ML-r2SCAN gives SrZrGe2O7 (space group C2) (at 300 K) a kL (no isotope scattering) of 2.77 W/m·K.
ML-r²SCAN+rVV10 with HSE06 band edges predicts that monolayer ZrS2 on Ir(111) (remark: this method failed a lab check) has an n-SBH of 0.67 eV.
ML-r2SCAN gives NaBaAgCu (space group F-43m) a B0 of 25.7 GPa.
ML-r²SCAN+rVV10 predicts that Ge37Te31Se32 glass (remark: a learned potential made the glass) has a formation energy per atom of -0.06 eV/atom.
ML-r²SCAN with HSE06 band edges gives ScIn3/c-BN(001) (remark: this method failed a lab check) an n-SBH of 2.99 eV.
ML-r²SCAN+rVV10 gives (La2O3)0.449(SiO2)0.449(TiO2)0.101 glass (remark: a learned potential made the glass) a mass density of 5.21 g/cm3.
ML-r²SCAN+rVV10 gives the TaC(100)/monolayer HfSe2 contact a rigid work of separation of 0.92 J m-2.
ML-r2SCAN predicts that the (101) face of Sc9SbAs2N6 (space group P-4m2) has a WF of 3.39 eV.